Q: What does ML-r2SCAN+U on a learned potential's paths give for Al migration by the vacancy mechanism in AlZrO4 [C2/c] (charge: 3, path: the easiest)?
A: The migration barrier is 1.94 eV.

Q: What does ML-r2SCAN+U on a learned potential's paths give for Y_{i} diffusion in cubic Y5V5Zn4C6O30 [P-43m, cubic] (ion charge: 1, path: the easiest)?
A: The migration barrier is 2.28 eV.

Q: What does ML-HSE06 on a learned potential's paths give for Sn vacancy migration in monoclinic SnW2O6 [C2/c, monoclinic] (ion charge: 2, path: the easiest)?
A: The migration barrier is 1.35 eV.

Q: What does ML-r2SCAN on a learned potential's paths give for Co migration by the vacancy mechanism in Nb7Co6 [R-3m] (path: the easiest)?
A: The migration barrier is 1.60 eV.

Q: What does ML-r2SCAN+U on a learned potential's paths give for Mn vacancy migration in monoclinic Mn2Sn2O5 [P21/c, monoclinic] (ion charge: 2, path: the easiest)?
A: The migration barrier is 1.12 eV.

Q: What does ML-r2SCAN on a learned potential's paths give for S vacancy migration in monoclinic La4PdS7 [C2/m, monoclinic] (path: the easiest)?
A: The migration barrier is 0.72 eV.

Task: estimate the ML-r2SCAN+rVV10 on a learned potential's paths result for vanadium vacancy migration in trigonal Al2VTe4 [P-3m1, trigonal] (ion charge: 1, path: the easiest).
Answer: migration barrier 1.55 eV

Task: estimate the ML-HSE06 on a learned potential's paths result for Li migration by the vacancy mechanism in Na3LiNi12O16 [P21] (charge: 2, path: the easiest).
Answer: migration barrier 1.14 eV

Task: estimate the ML-r2SCAN on a learned potential's paths result for Mo migration by the vacancy mechanism in Mo5Ni3 [I4/mcm] (path: the easiest).
Answer: migration barrier 1.33 eV

Task: estimate the ML-r2SCAN on a learned potential's paths result for O vacancy migration in triclinic C14H13N3O2S [P-1, triclinic] (ion charge: -2, path: the easiest).
Answer: migration barrier 1.09 eV

Task: estimate the ML-r2SCAN on a learned potential's paths result for Hf vacancy migration in triclinic Hf7TiWN5 [P1, triclinic] (path: the easiest).
Answer: migration barrier 2.93 eV

Q: What does ML-r2SCAN+rVV10 on a learned potential's paths give for Sr_{i} diffusion in hexagonal Sr(SH)I [P63mc, hexagonal] (ion charge: 1, path: the easiest)?
A: The migration barrier is 0.86 eV.

Q: What does ML-r2SCAN on a learned potential's paths give for Ti_{i} diffusion in cubic Ti2MnSb [Fm-3m, cubic] (path: the easiest)?
A: The migration barrier is 0.37 eV.

Task: estimate the ML-r2SCAN on a learned potential's paths result for Hg vacancy migration in orthorhombic Hg3WN4 [Pmn21, orthorhombic] (ion charge: 2, path: the easiest).
Answer: migration barrier 0.81 eV

Task: estimate the ML-HSE06 on a learned potential's paths result for Ag_{i} diffusion in tetragonal Ag2CaGeSe4 [I-42m, tetragonal] (ion charge: 1, path: the easiest).
Answer: migration barrier 0.10 eV

Q: What does ML-HSE06 on a learned potential's paths give for Al vacancy migration in orthorhombic LiMg2Al4Te7S [Pbam, orthorhombic] (ion charge: 1, path: the easiest)?
A: The migration barrier is 1.18 eV.

Q: What does ML-r2SCAN on a learned potential's paths give for Ca migration by the vacancy mechanism in Ca2SnPt2 [P4/mbm] (path: the easiest)?
A: The migration barrier is 1.00 eV.

Q: What does ML-r2SCAN on a learned potential's paths give for O_{i} diffusion in cubic CaO [Fm-3m, cubic] (path: the easiest)?
A: The migration barrier is 0.69 eV.

Q: What does ML-HSE06 on a learned potential's paths give for Ac vacancy migration in monoclinic AcY3Se6 [P21/m, monoclinic] (ion charge: 3, path: the easiest)?
A: The migration barrier is 1.44 eV.

Q: What does ML-r2SCAN on a learned potential's paths give for Cl_{i} diffusion in monoclinic Tb5O4(SeO3)2Cl3 [C2/m, monoclinic] (ion charge: -1, path: the easiest)?
A: The migration barrier is 0.67 eV.

Q: What does ML-HSE06 on a learned potential's paths give for Ca migration by the vacancy mechanism in Ca2Fe6O11 [Pnnm] (charge: 2, path: the easiest)?
A: The migration barrier is 1.03 eV.

Q: What does ML-r2SCAN on a learned potential's paths give for Cd vacancy migration in monoclinic Ca15CdGe16O48 [Cm, monoclinic] (ion charge: 2, path: the easiest)?
A: The migration barrier is 3.27 eV.

Task: estimate the ML-r2SCAN on a learned potential's paths result for N migration by the interstitial mechanism in Nb4Si3N [Pm-3m] (path: the easiest).
Answer: migration barrier 1.10 eV

Q: What does ML-HSE06 on a learned potential's paths give for Ca vacancy migration in triclinic Ca3Sc4Ti2Ge6O25 [P-1, triclinic] (ion charge: 2, path: the easiest)?
A: The migration barrier is 2.17 eV.

Task: estimate the ML-HSE06 on a learned potential's paths result for O vacancy migration in monoclinic RbY4TaO9 [P21/m, monoclinic] (ion charge: -2, path: the easiest).
Answer: migration barrier 0.75 eV

Task: estimate the ML-r2SCAN on a learned potential's paths result for Al migration by the vacancy mechanism in ZrTiAl [P63/mmc] (path: the easiest).
Answer: migration barrier 1.45 eV

Q: What does ML-r2SCAN on a learned potential's paths give for N migration by the interstitial mechanism in Np2N3 [Pnma] (path: the easiest)?
A: The migration barrier is 0.87 eV.

Q: What does ML-r2SCAN+rVV10 on a learned potential's paths give for Te migration by the vacancy mechanism in Tl2Te3 [P42/mnm] (charge: -2, path: the easiest)?
A: The migration barrier is 0.51 eV.

Q: What does ML-HSE06 on a learned potential's paths give for Gd migration by the vacancy mechanism in Gd3Sc5S12 [Ia-3d] (charge: 3, path: the easiest)?
A: The migration barrier is 1.61 eV.

Q: What does ML-r2SCAN on a learned potential's paths give for O migration by the vacancy mechanism in Y2RuO6 [P21/c] (charge: -2, path: the easiest)?
A: The migration barrier is 0.72 eV.

Q: What does ML-HSE06 on a learned potential's paths give for O vacancy migration in trigonal Nd2O2(CN2) [P-3m1, trigonal] (ion charge: -2, path: the easiest)?
A: The migration barrier is 0.60 eV.

Task: estimate the ML-r2SCAN+rVV10 on a learned potential's paths result for K migration by the vacancy mechanism in K2Se3 [Cmc21] (charge: 1, path: the easiest).
Answer: migration barrier 0.39 eV